Estimates for ideal, clean interfaces

1. hexagonal NiAs(10-10) deposited on monoclinic ScNbO₄(110): ML-r²SCAN+rVV10 (remark: this method failed a lab check: work of separation) interface separation energy 0.61 J/m²
2. I4mm BaSrTi2O6(110) [perovskite (100)] on I-42m Cu2ZnGeSe4(001): ML-r²SCAN+rVV10 interface separation energy 0.92 J/m²
3. tetragonal InPS₄(100) deposited on orthorhombic SiS₂(100): ML-r²SCAN+rVV10 interface separation energy 0.27 J/m²
4. bcc Li(111) deposited on cubic NiMnSb(111): ML-r²SCAN+rVV10 interface separation energy 1.95 J/m²
5. Ag(001) on Li2CO3(001) (zabuyelite structure): ML-r²SCAN+rVV10 (remark: this method failed a lab check: a work of adhesion's change between two substrates) work of interfacial separation per unit area 0.41 J/m²
6. fcc Ag(100) deposited on sillenite Bi₁₂GeO₂₀(110): ML-r²SCAN+rVV10 (remark: this method failed a lab check: work of separation) interface separation energy 0.68 J/m²
7. hexagonal NbB₂(10-11) deposited on zinc-blende AlSb(111)B: ML-r²SCAN+rVV10 (remark: this method failed a lab check: work of separation) interface separation energy 1.25 J/m²
8. orthorhombic BaPd(010) deposited on hexagonal MoC(11-20): ML-r²SCAN+rVV10 interface separation energy 1.41 J/m²
9. orthorhombic YSi(111) deposited on cubic ZrRh₃(100): ML-r²SCAN+rVV10 interface separation energy 4.17 J/m²
10. I4/mmm Y2BiO2(001) on F-43m CuBr(110): ML-r²SCAN+rVV10 (remark: this method failed a lab check: work of separation) interface separation energy 1.59 J/m²
11. α-SrTa₂O₆(100) deposited on rhombohedral MnTiO₃(01-12): ML-r²SCAN+rVV10 interface separation energy 1.34 J/m²
12. anti-ThCr2Si2-type La₂BiO₂(101) deposited on trigonal CaI₂(0001): ML-r²SCAN+rVV10 (remark: this method failed a lab check: work of separation) interface separation energy 0.33 J/m²